Estimates, from a fitted model

For each compound: ML-estimated volume per atom [Å³]; ML-estimated thermal conductivity [W/(cm K)]; ML-estimated melting point [K]; ML-estimated Young modulus [GPa]
Ni3S3.84O0.16: 15.19, 0.083, 1201, 113
CaHfS4: 21.4, 0.0154, 1431, 75
ZnH5C5SeNO3: 11.38, 0.0147, 571, 22.9
CsCuV4O12: 14.69, 0.0195, 1086, 62
Cl1 N4 P12 Pt1 S12: 23.4, 0.0204, 600, 22.9
Br6 La6 Si5 Te16: 33.3, 0.0069, 1129, 32.7
Ni8 P5: 11.59, 0.187, 1386, 170
Dy2 Ge4 O12 Zn1: 13.09, 0.0272, 1675, 130
Bi1 Cr1 O6 Sr2: 15.66, 0.0154, 1526, 79
BrCl3: 28.9, 0.0106, 201, 11.4
Ba2 Co1 H1 O9 V2 (#11): 13.63, 0.0159, 1331, 77
Na4Ce3Ge4: 25.8, 0.0160, 1330, 61
Cs3 La1 Se3: 40.6, 0.0058, 1180, 22.5
Cd3 F12 K2 Zn2 (#198): 14.40, 0.0172, 1104, 59
Ca1 Co1 F1 O5 Se1: 12.22, 0.0243, 1231, 101
MgTe2Ag2: 25.4, 0.00421, 1126, 39.4
Cs2VP2S8: 27.7, 0.0081, 916, 21.7
TlPbCl3 (thallium lead trichloride): 28.9, 0.00346, 631, 23.6
HfTiGaN: 13.98, 0.227, 2215, 267
Ba1 F1 O2 Sb1: 18.22, 0.0159, 1244, 58
Er1 Ge1 Zr1: 22.3, 0.108, 2198, 130
Cd2 Cl13 Cu3 P9 Ru3: 21.6, 0.0117, 771, 50.0
H4 K2 Mo2 Se15 Tm4: 24.5, 0.0091, 952, 33.0
Ba3 Mo2 O16 Se4: 15.89, 0.0135, 1133, 53
Ag2CsS7V: 24.3, 0.0061, 863, 28.0
PdTi0.08Ge0.92F6: 12.82, 0.0330, 756, 56
Al1 O6 Re1 Zn2: 10.48, 0.0412, 1549, 188
Au1 F1 N2 Sr2: 18.17, 0.0212, 1355, 82
C6H5FeS8: 16.48, 0.0275, 527, 18.9
Ba2Si2RuO8: 14.91, 0.0264, 1757, 104
H8 Rb3 Ta1: 16.56, 0.0164, 749, 21.8
Au1 I2 Na5 O2: 22.3, 0.0094, 931, 38.0